Estimates for ideal, clean interfaces

| Compound | Theory | Remark | Result |
|---|---|---|---|
| I4/mcm Ba3SiO5(112) on R-3m RbNdO2(0001) | estimated r2SCAN+rVV10 | - | work of separation (WoS) 0.81 J/m² |
| L21 Co2FeAl (110) on top of cubic LaRu2 (110) | estimated r2SCAN+rVV10 | - | work of separation (WoS) 3.64 J/m² |
| Fm-3m Pd(111) on P63/mmc ZrNi3(0001) | estimated r2SCAN+rVV10 | - | work of separation (WoS) 4.66 J/m² |
| hexagonal Ti (0001) on top of monoclinic Ga2Se3 (010) | estimated r2SCAN+rVV10 | this method failed a lab check: work of separation | work of separation (WoS) 2.69 J/m² |
| orthorhombic AuSn4 (001) on top of zircon-type HfSiO4 (100) | estimated r2SCAN+rVV10 | this method failed a lab check: work of separation | work of separation (WoS) 0.57 J/m² |
| hexagonal WC (10-11) on top of TaN (11-20) (P-6m2) | estimated r2SCAN+rVV10 | - | work of separation (WoS) 4.46 J/m² |
| cubic LaRh2 (111) on top of orthorhombic CsS (010) | estimated r2SCAN+rVV10 | this method failed a lab check: work of separation | work of separation (WoS) 1.01 J/m² |
| cubic TaC (100) on top of cubic TbHg (111) | estimated r2SCAN+rVV10 | - | work of separation (WoS) 2.21 J/m² |
| Al(001) on HfO2(210) (polar orthorhombic hafnia structure) | estimated r2SCAN+rVV10 | this method failed a lab check: a work of adhesion's change between two substrates | interfacial cleavage energy 1.31 J/m² |
| SiC (100) (F-43m) on top of cubic CuI (100) | estimated r2SCAN+rVV10 | - | work of separation (WoS) 2.14 J/m² |
| R-3c LaAlO3(10-14) on Cmcm TlI(010) | estimated r2SCAN+rVV10 | - | work of separation (WoS) 0.49 J/m² |
| orthorhombic ZrPtGe (001) on top of fcc Co (111) | estimated r2SCAN+rVV10 | - | work of separation (WoS) 3.48 J/m² |